This document contains no calculations or measurements, only machine-learned estimates of what each named method would give. Some random noise has been added.

The predicted segregation energy (final minus initial energy as the dopant leaves the semiconductor interior for the best interface site) for an interstitial Sc atom where Ta2B (relaxed from COD 1511330) meets Si(111) (remark: an idealized interface), using ML-predicted r2SCAN, is about -2.6 eV.
Evaluating the interfacial dopant segregation energy for an interface between LaRh3 and Ge(001) containing As on a host lattice site (remark: an idealized interface) with ML-predicted r2SCAN gives -1.9 eV.
Note that the ML-predicted r2SCAN bulk-to-interface segregation energy for interstitial Nb at the amorphous Ca0.8Ge0.2O1.2/SiGe(001) interface (remark: an idealized interface; a learned potential made the glass) is about -0.7 eV.
System: an extra Hf atom between lattice sites at the Sn/Ge(111) interface (remark: an idealized interface); functional: ML-predicted r2SCAN; segregation energy (negative when the best interface site is more stable than a site inside the semiconductor): -2.2 eV.
As for an interface between Au3Zn (relaxed from COD 1510522) and Si(111) containing an interstitial Ni atom (remark: an idealized interface), the dopant segregation energy (positive if the dopant prefers the semiconductor interior to every interface site) with ML-predicted r2SCAN comes out at -1.2 eV.
Our ML-predicted r2SCAN estimate of the segregation energy (minimum dopant energy over interface sites minus its energy within the semiconductor) for the Mo3Ge/Ge(001) interface with substitutional As on the Ge site (remark: an idealized interface) is -1.9 eV.
For the interfacial segregation energy (energy at the preferred interface site, taking the semiconductor interior as zero) for HfGe2 on Si(001) with the Al-on-Si substitution at the interface (remark: an idealized interface), the ML-predicted r2SCAN value is -1.51 eV.
If ML-predicted r2SCAN is used for the Mn_i defect at the interface between WB and Si(001) (remark: an idealized interface), the resulting solute segregation energy (energy with the dopant at its preferred interface site less that with it in the semiconductor) is -3.23 eV.
Density functional theory with ML-predicted r2SCAN puts the interfacial dopant segregation energy for a single Ru interstitial at the interface of YGe on Si(110) (remark: an idealized interface) at -3.34 eV.
With the ML-predicted r2SCAN functional, the interface segregation energy (lowest-energy interface site minus semiconductor bulk site) for substitutional Sb at the plane of contact between TiSb (relaxed from COD 1531830) and Si(001) (remark: an idealized interface) works out to about -1.22 eV.
The short answer is that the ML-predicted r2SCAN solute segregation energy (energy with the dopant at its preferred interface site less that with it in the semiconductor) for a substitutional Ga atom sitting between the Cd film and the Si(111) surface (remark: an idealized interface) is -0.7 eV.
With the ML-predicted r2SCAN functional, the bulk-to-interface transfer energy (dopant energy at the best interface site minus that in the semiconductor) for one Mo atom in an interstitial position at an interface site in the Pt/Si(110) stack (remark: an idealized interface) works out to about -1.9 eV.
Applied to As substituting for Si at the interface of Cr on SiGe(001) (remark: an idealized interface), ML-predicted r2SCAN gives the interfacial segregation energy as -1.0 eV.
The ML-predicted r2SCAN value of the segregation energy per dopant atom for an extra Hf atom between lattice sites at the junction of ScGa and SiGe(110) (remark: an idealized interface) is about -2.4 eV.
For the Be-on-Si substitution in the interfacial region of TaCr2 (relaxed from COD 1527318)/Si(111) (remark: an idealized interface), the interfacial segregation energy at the ML-predicted r2SCAN level of theory is -2.4 eV.
Method: ML-predicted r2SCAN; property: interface segregation energy; structure: the Mo interstitial located at the Ge(001)/NiGe boundary (remark: an idealized interface); value: about -2.5 eV.
For Yb on Ge(110) with Al occupying one Ge site at the interface (remark: an idealized interface), we find the ML-predicted r2SCAN segregation energy per atom (most stable interface position minus a position inside the semiconductor) to be about -1.1 eV.
